Machine-learning estimates, not calculations

HoTl (111)/YZn (110) junction; ML-predicted r2SCAN+rVV10; work of separation (WoS): 2.04 J m-2
Fm-3m YH2(111) on P-6m2 WN(10-10); ML-predicted r2SCAN+rVV10; work of separation (WoS): 2.31 J m-2
Hf₅Al₃N (101̄0)/HfTe₃ (001) junction; ML-predicted r2SCAN+rVV10; work of separation (WoS): 1.77 J m-2
Fm-3m Co2FeSi(100) on Fm-3m NaCl(100); ML-predicted r2SCAN+rVV10 (remark: this method failed a lab check: work of separation); work of separation (WoS): 1.01 J m-2
TiW (100) [bcc (100)]/Ir₃Ge₇ (110) junction; ML-predicted r2SCAN+rVV10; work of separation (WoS): 3.81 J m-2
TaN (101̄0) [P6̄m2]/Ag₂BaS₂ (0001) junction; ML-predicted r2SCAN+rVV10 (remark: this method failed a lab check: work of separation); work of separation (WoS): 0.71 J m-2
PdSi (101)/Na (110) junction; ML-predicted r2SCAN+rVV10; work of separation (WoS): 1.51 J m-2
FeSe₂ (010)/MgTe (101̄0) junction; ML-predicted r2SCAN+rVV10; work of separation (WoS): 0.68 J m-2